These calculated values have been blurred a little, so none is exact.

Within approximate r2SCAN+rVV10 with HSE06 band edges, the VBO (ZnAs − Cu2GeSe3) for ZnAs(010) (Pbca) on Cu2GeSe3(010) (Cc) comes to -0.28 eV.
In approximate r2SCAN with hybrid band edges, the valence-band offset ΔEv (hole barrier) associated with a-Be0.8Al0.2O1.1 on ML MoS2 (remark: a learned potential made the glass; this method failed its lab check) is 2.19 eV.
We report the approximate DFT (r2SCAN) grain-boundary segregation free energy ΔG_seg for S solute in Cu at 800 K as about -0.91 eV.
For the energy at the Ga site in bulk GaAs relative to the main interface site of the Si-on-Ga or Si-on-In substitutional defect at the interface of In0.5Ga0.5P on (001) GaAs (1.56×10¹⁴ cm⁻²), approximate DFT (r2SCAN) yields 0.11 eV.
The predicted pairing energy for F_{O}[0] + Ge_{Si}[0] -> (F_{O}–Ge_{Si})[0] (> 0 is attractive) for a substitutional F impurity at the O site next to a substitutional Ge impurity at the Si site (F_{O}–Ge_{Si}) in alpha-quartz silica (P3221, trigonal) (remark: the host may rearrange around F_O(0)), using approximate DFT (r2SCAN), is about 1.54 eV.
Property: change in the band offsets of Al0.25Ga0.75N relative to GaN; system: As in place of N at the interface of Al0.25Ga0.75N on GaN(0001) (2.85×10¹⁴ per cm²); approximate hybrid DFT (HSE06) value: about -0.2 eV.
Method: approximate r2SCAN with HSE06 band edges; property: Schottky barrier height for holes; structure: Ni4B3 on Ge(110) (remark: this method failed its lab check); value: about -0.13 eV.
